Wherever a method is named below, the value is a machine-learned estimate of what it would give, not a calculation or measurement. Some random noise has been added.

The predicted work of separation for the Ir(111)/β-YF3-structured YF$_3$(111) interface with a sheet density of 6.7e14 O atoms per cm² (remark: not checked against measurements), using estimated DFT (r2SCAN), is 0.2 J m⁻².
For substitutional In on the Si site where Zr$_5$Ge$_3$ meets Si(110) (remark: an idealized interface), the estimated DFT (r2SCAN) segregation energy per dopant atom is -1.2 eV.
Estimated hybrid DFT (HSE06) | interstitial Ti held at the Te3V complex in diamond cubic Si (remark: all defects neutral) | interstitial trapping energy | 0.59 eV
The table lists the estimated DFT (r2SCAN) work of adhesion (energy per area to part the interface into relaxed surfaces, leaving the impurity where the energy is lower) for the interface between Fe(110) and monoclinic tungsten trioxide-structured WO$_3$(001) containing 7.4 O atoms per square nanometre (remark: not checked against measurements) as about 0.7 J m⁻².
Going by estimated DFT (r2SCAN), the segregation energy (negative when the best interface site is more stable than a site inside the semiconductor) for one Sc atom in an interstitial position at the interface between Nb$_6$C$_5$ (relaxed from COD 1536531) and Si(111) (remark: an idealized interface) should be about -2.51 eV.
The estimated hybrid DFT (HSE06) value of the Eb (energy released on pairing) for neutral defects for an interstitial Sc atom complexed with Zn-site Be in cubic zinc sulphide is about 1.11 eV.
